Estimates, from a fitted model

# ML-estimated band gap [electron volts]; ML-estimated shear modulus μ [GPa]
K₂SmP₂Se₀.₇S₆.₃ = 2.63, 11.6
Si₂Au = 0.85, 48.5
Sn₀.₆Al₀.₄O₂ = 4.40, 112
Ba(NdTe2)2 = 1.43, 20.4
Sc₂B(PO₄)₃ = 6.61, 49.0
CuSbI4 = 1.79, 8.1
Na₀.₃Li₀.₇Cl = 8.72, 18.2
Ca₄As₂Te = 1.65, 29.5
Al0.78In0.22N = 4.13, 106
In0.13Ga0.87CuTe2 = 1.25, 24.1
Sr2Mn2Sb2O = 0.70, 30.9
Cu2MgGe0.8Si0.2Te4 = 1.04, 19.2
hexagonal Cd₀.₁₂Mg₀.₈₈Se (P6₃mc, hexagonal) = 3.63, 17.4
NiS₀.₉₈Se₀.₀₂ = 0.26, 52
Li₇LuMnS₆ = 3.08, 30.3
AgCl0.25Br0.75 = 2.61, 8.3